Estimated by a model fitted to DFT

With ML-predicted HSE, we obtain for the Cu interstitial paired with a substitutional O impurity at the C site in 3C-silicon carbide (remark: shallow levels aren't counted) a (+/3+) thermodynamic transition level above the valence band edge of 0.63 eV.
Calculations on the Ni interstitial paired with Sc on a lattice site in diamond cubic silicon in Fd-3m, #227 with ML-HSE yield an E_b ((Sc_Si–Ni_i)[0] from Sc_Si[0] + Ni_i[0], > 0 is attractive) of 0.72 eV.
Calculations on Ga on Al's site next to interstitial Fe in theta-Al2O3 in C2/m with ML-estimated HSE yield an E_b ((Ga_Al–Fe_i)[+] from Ga_Al[0] + Fe_i[+], > 0 is attractive) of 0.01 eV.
Calculations on Mo on Hf's site next to a vacancy of Hf in HfO2 in Pca21 with ML-HSE (remark: shallow levels aren't counted) yield a (8-/7-) thermodynamic transition level above the valence band edge of 5.73 eV.
With ML-predicted HSE, we obtain for a substitutional Li impurity at the Ga site paired with a substitutional Hf impurity at the In site in monoclinic IGZO in P2/m, #10 (ordered alloy structure) an E_b (neutral defects, > 0 is attractive) of 2.75 eV.
With surrogate HSE, we obtain for Nb on Mo's site next to Y on Mo's site in 2H-MoS2 in P63/mmc an E_b ((Nb_Mo–Y_Mo)[3-] from Nb_Mo[-] + Y_Mo[2-], > 0 is attractive) of -0.87 eV.
With surrogate HSE, we obtain for a substitutional Ga impurity at the Ti site paired with a substitutional Be impurity at the Ti site in rutile titanium dioxide in P42/mnm, #136 an E_b ((Be_Ti–Ga_Ti)[+] from Be_Ti[+] + Ga_Ti[0], > 0 is attractive) of 0.65 eV.
Calculations on the O interstitial paired with a substitutional Li impurity at the Ga site in hexagonal gallium nitride with ML-predicted HSE yield an E_b (n-type limit, E_F = E_c, > 0 is attractive) of -0.4 eV.